Crystal, Theory, Remark, Separation work [J m-2]
Pnma Cs2S(001) on Pm-3m Ca3PN(110), ML-r2SCAN+rVV10, this method failed a lab check, 0.67
Pm-3m ThTe(110) on Fd-3m LaRh2(111), ML-r2SCAN+rVV10, this method failed a lab check, 2.52
BaAl2Te4(100) [P4/nbm] deposited on CdSe(100) [F-43m], ML-r2SCAN+rVV10, this method failed a lab check, 0.46
Dy(0001) [P63/mmc] deposited on ZnSnAs2(110) [I-42d], ML-r2SCAN+rVV10, this method failed a lab check, 2.57